Estimated by a model fitted to DFT

We ran ML-estimated r2SCAN+rVV10 on an orthorhombic GeS(100)/hexagonal CdSe(10-10) junction and found that its separation work is 0.4 J/m^2. We ran ML-estimated r2SCAN+rVV10 on a cubic YPo(100)/cubic TiN(100) junction and found that its separation work is 0.8 J/m^2. We ran ML-estimated r2SCAN+rVV10 on a hexagonal Ho(10-10)/orthorhombic Ni2Ge(001) junction and found that its separation work is 3.9 J/m^2. We ran ML-estimated r2SCAN+rVV10 on a cubic BaZrO3(100)/tetragonal CdSiAs2(101) junction and found that its separation work is 0.5 J/m^2. When a cubic Ir2P(110)/cubic CuAu3(111) junction is calculated with ML-estimated r2SCAN+rVV10, the separation work is 2.7 J/m^2. We ran ML-estimated r2SCAN+rVV10 on P42/mnm IrO2(110) on F-43m BP(100) (remark: this method failed a lab check: work of separation) and found that its separation work is 3.5 J/m^2. We ran ML-estimated r2SCAN+rVV10 on a cubic PdCu3(111)/cubic LaMg3(111) junction and found that its separation work is 2.7 J/m^2. When a tetragonal Zr5Te4(100)/rhombohedral Bi2GeTe4(0001) junction is calculated with ML-estimated r2SCAN+rVV10 (remark: this method failed a lab check: work of separation), the separation work is 0.4 J/m^2. When CuPd(110) on MoSi2(001) is calculated with ML-estimated r2SCAN+rVV10 (remark: this method has passed no lab check, and failed one on pairs that react), the ideal work of separation (W_sep) is 4 J/m^2. We ran ML-estimated r2SCAN+rVV10 on an orthorhombic RuP2(010)/cubic KI(100) junction and found that its separation work is 0.4 J/m^2. We ran ML-estimated r2SCAN+rVV10 on a cubic V(110)/cubic BeTe(110) junction (remark: this method failed a lab check: work of separation) and found that its separation work is 1.9 J/m^2. We ran ML-estimated r2SCAN+rVV10 on a trigonal GaPO4(0001)/hexagonal Na3P(10-10) junction and found that its separation work is 2.6 J/m^2. We ran ML-estimated r2SCAN+rVV10 on a trigonal Sb2Te(0001)/hexagonal Si3N4(0001) junction (remark: this method failed a lab check: work of separation) and found that its separation work is 1.3 J/m^2. When a trigonal MgBe2N2(10-11)/monoclinic ZnV2O6(001) junction is calculated with ML-estimated r2SCAN+rVV10, the separation work is 1.2 J/m^2. When a tetragonal CuAu(101)/trigonal PtTe2(0001) junction is calculated with ML-estimated r2SCAN+rVV10, the separation work is 1.1 J/m^2. When a cubic ZrB12(111)/cubic Xe(111) junction is calculated with ML-estimated r2SCAN+rVV10 (remark: this method failed a lab check: work of separation), the separation work is 0.3 J/m^2.